Output of a DFT surrogate for possibly hypothetical materials (not first-principles results).

| Compound | Functional | Remark | Young's modulus [GPa] |
|---|---|---|---|
| amorphous As16Se77S7 | ML-r2SCAN+rVV10 | a learned potential made the glass | 12.4 |
| amorphous Ba39Ta31Ti19Ge11 oxide | ML-r2SCAN+rVV10 | a learned potential made the glass | 61 |
| amorphous Hf41Al28Zr16Ta15 oxide | ML-r2SCAN+rVV10 | a learned potential made the glass | 141 |
| non-crystalline iridium-aluminum-tungsten (78 at.% Ir, 18 at.% Al and 4 at.% W) | ML-DFT (r2SCAN) | a learned potential made the glass; the modulus is about 15% above a fully relaxed glass's | 184 |
| B35Al10.5O27.3N27.3 glass | ML-r2SCAN+rVV10 | a learned potential made the glass | 105 |
| amorphous Ge50Al39Zr11 oxide | ML-r2SCAN+rVV10 | a learned potential made the glass | 98 |
| Hf31.3Pb3.1O65.6 glass | ML-r2SCAN+rVV10 | a learned potential made the glass | 134 |
| germanium-arsenic-antimony-tellurium glass (17 at.% Ge, 11 at.% As, 57 at.% Sb and 15 at.% Te) | ML-r2SCAN+rVV10 | a learned potential made the glass | 32.9 |
| non-crystalline tungsten-iron-boron (44 at.% W, 40 at.% Fe and 16 at.% B) | ML-DFT (r2SCAN) | a learned potential made the glass; the modulus is about 15% above a fully relaxed glass's | 203 |
| niobium-arsenic-selenium glass (39 at.% Nb, 13 at.% As and 48 at.% Se) | ML-r2SCAN+rVV10 | a learned potential made the glass | 55 |
| amorphous Al43La37Mo20 oxide | ML-r2SCAN+rVV10 | a learned potential made the glass | 85 |
| amorphous Co77N15B8 | ML-DFT (r2SCAN) | a learned potential made the glass; the modulus is about 15% above a fully relaxed glass's | 159 |
| tantalum-iron-silicon-hydrogen glass (13 at.% Ta, 5 at.% Fe, 5 at.% Si and 77 at.% H) | ML-DFT (r2SCAN) | a learned potential made the glass; the modulus is about 15% above a fully relaxed glass's | 87 |
| Sn15.2In11.8Ga10O63 glass | ML-r2SCAN+rVV10 | a learned potential made the glass | 120 |
| germanium-nitrogen-oxygen glass (85 at.% Ge, 11 at.% N and 4 at.% O, mass density 2.374 g cm⁻³) | ML-r2SCAN+rVV10 | a learned potential made the glass | 100 |
| Si0.554N0.446:H glass (8 at.% H, mass density 2.342 g cm⁻³) | ML-r2SCAN+rVV10 | a learned potential made the glass | 141 |
| amorphous Ta49Y26Hf13Mo12 oxynitride with 50% N | ML-r2SCAN+rVV10 | a learned potential made the glass | 134 |
| amorphous As88Fe12 oxynitride with 35% N | ML-r2SCAN+rVV10 | a learned potential made the glass | 63 |
| Lu19.6La16Al4.4O60 glass | ML-r2SCAN+rVV10 | a learned potential made the glass | 98 |
| amorphous Sc48Ta32Te20 oxide | ML-r2SCAN+rVV10 | a learned potential made the glass | 95 |
| Sn19.4Zn17.4Ga2.8O60.4 glass | ML-r2SCAN+rVV10 | a learned potential made the glass | 117 |
| gallium-germanium-selenium glass (15 at.% Ga, 34 at.% Ge and 51 at.% Se) | ML-r2SCAN+rVV10 | a learned potential made the glass | 34.4 |
| amorphous Sb31Ga28Ge23Se18 | ML-r2SCAN+rVV10 | a learned potential made the glass | 51.7 |
| amorphous zirconium hafnium lanthanum oxide (Zr0.59Hf0.33La0.08O1.96) | ML-r2SCAN+rVV10 | a learned potential made the glass | 136 |